Surrogate-model predictions

hexagonal Co(0001) on top of orthorhombic CaBr2(110)
functional: ML-r²SCAN+rVV10
remark: this method failed a lab check: work of separation
work of separation: 0.45 J/m²

hexagonal SrAg5(10-10) on top of rhombohedral Al4C3(0001)
functional: ML-r²SCAN+rVV10
remark: this method failed a lab check: work of separation
work of separation: 1.03 J/m²

B2 TbMg(100) on top of tetragonal Sr2TiO4(001)
functional: ML-r²SCAN+rVV10
remark: this method failed a lab check: work of separation
work of separation: 2.32 J/m²

cubic TiN(100) on top of hexagonal NbSe2(0001)
functional: ML-r²SCAN+rVV10
work of separation: 1.45 J/m²

fcc Pd(100) on top of rhombohedral Ti2O3(11-20)
functional: ML-r²SCAN+rVV10
work of separation: 2.45 J/m²

hexagonal Ni3N(0001) on top of hexagonal Mg(0001)
functional: ML-r²SCAN+rVV10
work of separation: 2.96 J/m²

Zr(0001) on diamond-type C(001)
functional: ML-r²SCAN+rVV10
remark: this method failed its lab check
work of separation: 4.46 J/m²

tetragonal TiAl(001) on top of monoclinic YTaO4(010)
functional: ML-r²SCAN+rVV10
remark: this method failed a lab check: work of separation
work of separation: 2.04 J/m²